Please note that all values here are machine-learned estimates of the indicated method's results, not actual calculations or measurements. Some random noise has been added.

The entry for an interstitial Ag atom at the Si(001) face beneath a layer of Yb (remark: an idealized interface) records the ML-r2SCAN best-site segregation energy (interface minus semiconductor interior) as -3.6 eV.
The ML-r2SCAN result for the bulk-to-interface transfer energy (dopant energy at the best interface site minus that in the semiconductor) of Be at a site normally held by Si placed at the Er5Si3-on-Si(111) interface (remark: an idealized interface) is -1.43 eV.
The ML-r2SCAN energy of segregation (dopant at the optimal interface site minus dopant in the semiconductor) for the Sb-on-Si substitution placed at the La4Rh3 (relaxed from COD 1541074)-on-Si(111) interface (remark: an idealized interface) is -1.5 eV.
For a system consisting of the Er5Si3/Si(001) interface with one Fe atom in an interstitial position (remark: an idealized interface), the ML-r2SCAN segregation energy (dopant energy at the best interface site minus that inside the semiconductor) is about -1.86 eV.
For an extra Ni atom between lattice sites at the interface that Si(110) forms with NbGe2 (CrSi2 type) (remark: an idealized interface), ML-r2SCAN gives the segregation energy per atom (most stable interface position minus a position inside the semiconductor) as -1.4 eV.
Within the ML-r2SCAN approximation, the minimum segregation energy (interface minus semiconductor interior, at the most favourable site) for In substituting for Ge at the interface that Ge(111) forms with TaGe2 (CrSi2 type) (remark: an idealized interface) takes the value -0.9 eV.
Entry for an interface between Mo and Ge(001) containing substitutional As on the Ge site (remark: an idealized interface): ML-r2SCAN best-site segregation energy = -0.7 eV.
For the segregation energy per dopant atom for an interstitial Mo atom at the interface that Si(110) forms with Ca5Ge3 (remark: an idealized interface), the ML-r2SCAN value is about -1.6 eV.
The short answer is that the ML-r2SCAN dopant segregation energy for an extra Fe atom between lattice sites located at the Si(001)/amorphous Hf0.5Zr0.5O1.45N0.36 boundary (remark: an idealized interface; a learned potential made the glass) is -0.2 eV.
ML-r2SCAN puts the segregation energy (energy change on moving the dopant from inside the semiconductor to its most stable interface site) for S at a site normally held by Si at the interface of Si(001) with an overlayer of amorphous Sc0.9Hf0.1O1.55 (remark: an idealized interface; a learned potential made the glass) at -1.4 eV.
System: W at an interstitial site at the amorphous HfO2/Si(001) interface (remark: an idealized interface; a learned potential made the glass); functional: ML-r2SCAN; segregation energy (minimum dopant energy over interface sites minus its energy within the semiconductor): about -0.07 eV.
Next is Hf at an interstitial site at the interface of Si(111) with an overlayer of ErBi (relaxed from COD 1539423) (remark: an idealized interface), where ML-r2SCAN puts the segregation energy (best interface site versus semiconductor bulk, negative values favour pile-up) at about -2.5 eV.
ML-r2SCAN segregation energy (negative when the best interface site is more stable than a site inside the semiconductor) for the amorphous Y0.9Hf0.1O1.55/SiGe3(001) interface with an interstitial Nb atom (remark: an idealized interface; a learned potential made the glass): about -3.8 eV.
